Rough figures, taken from calculations and perturbed at random

approximate HSE06 gives the nitrogen–bismuth complex (N_Ge–Bi_Ge) in Ge-I a binding energy of the complex (positive if bound) for neutral defects of 1.84 eV.
approximate HSE06 gives the magnesium–lithium complex (Mg_Al–Li_Al) in wurtzite AlN in P6₃mc, no. 186 a binding energy of the complex (positive if bound) for Li_Al⁰ + Mg_Al⁻ ⇌ (Li_Al–Mg_Al)⁻ of 0.13 eV.
approximate HSE06 predicts that Ga on Zn's site next to W on In's site in InGaZnO4 in P2/m (an ordered alloy) has a binding energy of the complex (positive if bound) for Ga_Zn⁺ + W_In⁺ ⇌ (Ga_Zn–W_In)²⁺ of -0.29 eV.
approximate HSE06 gives the sulfur–carbon complex (S_C–C_Si) in 4H-CSi (remark: C_Si–S_C can rearrange into a lower defect) a binding energy of the complex (positive if bound) for neutral defects of 2.42 eV.
approximate HSE06 gives the copper–gallium complex (Cuᵢ–Ga_Al) in alpha-Al₂O₃ in R3̄c, no. 167 a binding energy of the complex (positive if bound) for neutral defects of 1.64 eV.